# Estimates from a network trained on simulations for real and hypothetical materials (not calculations)

We ran ML-DD-RSH-CAM on Ge_i in orthorhombic Sr2Ge (Pnma, orthorhombic) (remark: further charges may be stable) and found that its charge-state transition level (0/-) referenced to the VBM is 0.61 eV.
We ran ML-DFT-HSE06 on a scandium atom occupying a mercury lattice site in Zn2HgSe3 (Cc, #9) (remark: further charges may be stable) and found that its charge-state transition level (0/-) referenced to the VBM is 1.71 eV.
We ran ML-DFT-HSE06 on F_O in huntite (CaMg3(CO3)4) (remark: further charges may be stable) and found that its charge-state transition level (0/-) referenced to the VBM is 4.34 eV.
We ran ML-DFT-HSE06 on Sb_Ge in tetragonal Al2GeSe (I-42d, tetragonal) (remark: further charges may be stable) and found that its charge-state transition level (0/-) referenced to the VBM is 1.86 eV.